Estimated by a model fitted to DFT

Q: What does ML-r2SCAN+rVV10 give for Pm-3m LaPb3(110) on P63/mmc Co(10-10)?
A: The work per unit area to separate the interface into two free surfaces is 2.4 J m-2.

Task: estimate the ML-r2SCAN+rVV10 result for niobium nitride (10-10) [P-6m2] on FeAl6(111) [Cmcm].
Answer: work per unit area to separate the interface into two free surfaces 2.1 J m-2

Task: estimate the ML-r2SCAN+rVV10 result for I-4 Ni3P(100) on P-6m2 WC(10-10).
Answer: work per unit area to separate the interface into two free surfaces 3.5 J m-2

Q: What does ML-r2SCAN+rVV10 give for strontium hydride chloride (001) [P4/nmm] on lanthanum oxyselenide (01-11) [P-3m1]?
A: The work per unit area to separate the interface into two free surfaces is 0.5 J m-2.

Q: What does ML-r2SCAN+rVV10 give for copper(111) [Fm-3m] on nickel carbide (10-14) [R-3c]?
A: The work per unit area to separate the interface into two free surfaces is 3.5 J m-2.

Task: estimate the ML-r2SCAN+rVV10 result for Fm-3m Co2MnSi(111) on Fm-3m Cu(100).
Answer: work per unit area to separate the interface into two free surfaces 3.4 J m-2

Q: What does ML-r2SCAN+rVV10 give for barium orthoplumbate (112) [I4/mmm] on gallium(II) sulfide (0001) [P63/mmc]?
A: The work per unit area to separate the interface into two free surfaces is 0.3 J m-2.

Q: What does ML-r2SCAN+rVV10 give for chromium monoboride (010) [Cmcm] on lead sesquioxide (10-1) [P21/c] (remark: this method failed a lab check: work of separation)?
A: The work per unit area to separate the interface into two free surfaces is 3.6 J m-2.

Q: What does ML-r2SCAN+rVV10 give for neodymium metaborate (10-1) [C2/c] on strontium orthotitanate (001) [I4/mmm]?
A: The work per unit area to separate the interface into two free surfaces is 0.9 J m-2.

Task: estimate the ML-r2SCAN+rVV10 result for trivanadium silicide (100) [Pm-3n] on Ni5Ge3(100) [C2].
Answer: work per unit area to separate the interface into two free surfaces 5.4 J m-2

Q: What does ML-r2SCAN+rVV10 give for niobium(110) [Im-3m] on NdPt2(111) [Fd-3m]?
A: The work per unit area to separate the interface into two free surfaces is 3.5 J m-2.

Q: What does ML-r2SCAN+rVV10 give for potassium iodide (100) [Fm-3m] on lead telluride (110) [Fm-3m]?
A: The work per unit area to separate the interface into two free surfaces is 0.3 J m-2.

Q: What does ML-r2SCAN+rVV10 give for P63/mcm Sc5Ge3(10-10) on P63/mmc Zr(10-11)?
A: The work per unit area to separate the interface into two free surfaces is 3 J m-2.

Task: estimate the ML-r2SCAN+rVV10 result for ZrRh3(100) [Pm-3m] on Ti3InN(100) [Pm-3m].
Answer: work per unit area to separate the interface into two free surfaces 4.5 J m-2

Q: What does ML-r2SCAN+rVV10 give for Fd-3m YIr2(100) on F-43m TiPtGe(100) (remark: this method failed a lab check: work of separation)?
A: The work per unit area to separate the interface into two free surfaces is 3.5 J m-2.

Q: What does ML-r2SCAN+rVV10 give for Hf5Si3(0001) [P63/mcm] on silicon ditelluride (0001) [P-3m1]?
A: The work per unit area to separate the interface into two free surfaces is 2.7 J m-2.

Task: estimate the ML-r2SCAN+rVV10 result for P4/nmm AgLaOS(001) on Fm-3m LaN(100).
Answer: work per unit area to separate the interface into two free surfaces 1.6 J m-2

Q: What does ML-r2SCAN+rVV10 give for TiRe(110) [Pm-3m] on Ti5Al2C3(0001) [R-3m]?
A: The work per unit area to separate the interface into two free surfaces is 4.9 J m-2.

Task: estimate the ML-r2SCAN+rVV10 result for Ta3Al2C(100) [P4132] on ScNi2(110) [Fd-3m].
Answer: work per unit area to separate the interface into two free surfaces 4.4 J m-2

Q: What does ML-r2SCAN+rVV10 give for pentatungsten trisilicide (100) [I4/mcm] on AlGaN2(010) [Pmc21] [wurtzite (10-10)] (remark: this method failed a lab check: work of separation)?
A: The work per unit area to separate the interface into two free surfaces is 1.9 J m-2.

Task: estimate the ML-r2SCAN+rVV10 result for calcium cyanamide (01-12) [R-3m] on tin tungstate (010) [Pnna].
Answer: work per unit area to separate the interface into two free surfaces 0.3 J m-2

Task: estimate the ML-r2SCAN+rVV10 result for P213 OsSi(100) on Fm-3m PbS(100).
Answer: work per unit area to separate the interface into two free surfaces 1.7 J m-2

Q: What does ML-r2SCAN+rVV10 give for molybdenum monocarbide (10-10) [P-6m2] on rubidium azide (001) [I4/mcm] (remark: this method failed a lab check: work of separation)?
A: The work per unit area to separate the interface into two free surfaces is 1.3 J m-2.

Q: What does ML-r2SCAN+rVV10 give for Pm-3m YZn(111) on I4/mcm Co2B(101)?
A: The work per unit area to separate the interface into two free surfaces is 3.4 J m-2.

Task: estimate the ML-r2SCAN+rVV10 result for P63/mmc Ru(0001) on F-43m BeS(111)B (remark: this method failed a lab check: work of separation).
Answer: work per unit area to separate the interface into two free surfaces 1.4 J m-2

Q: What does ML-r2SCAN+rVV10 give for I4/mmm VNi3(001) on R-3c AlF3(01-12) (remark: this method failed a lab check: work of separation)?
A: The work per unit area to separate the interface into two free surfaces is 0.8 J m-2.

Q: What does ML-r2SCAN+rVV10 give for the scheelite-structured lead tungstate (001)/tin(100) interface (remark: this method failed a lab check: a work of adhesion's change between two substrates)?
A: The reversible work per unit area to separate the interface into two free surfaces is 0.4 J m-2.

Q: What does ML-r2SCAN+rVV10 give for niobium gallium carbide (0001) [P63/mmc] on lanthanum vanadate (010) [P21/c] (remark: this method failed a lab check: work of separation)?
A: The work per unit area to separate the interface into two free surfaces is 2.1 J m-2.

Task: estimate the ML-r2SCAN+rVV10 result for VIr3(110) [Pm-3m] on BiAlO3(11-20) [R3c] (remark: this method failed a lab check: work of separation).
Answer: work per unit area to separate the interface into two free surfaces 3.3 J m-2

Q: What does ML-r2SCAN+rVV10 give for the caesium chloride-structured ruthenium monosilicide (110)/nickel monoaluminide (110) interface (remark: this method has passed no lab check, and failed one on pairs that react)?
A: The reversible work per unit area to separate the interface into two free surfaces is 3.6 J m-2.

Q: What does ML-r2SCAN+rVV10 give for ditantalum nitride (10-10) [P-31m] on zirconia(100) [Pca21] (remark: this method failed a lab check: work of separation)?
A: The work per unit area to separate the interface into two free surfaces is 3.3 J m-2.

Q: What does ML-r2SCAN+rVV10 give for ruthenium diarsenide (001) [Pnnm] on copper(I) bromide (110) [F-43m]?
A: The work per unit area to separate the interface into two free surfaces is 0.9 J m-2.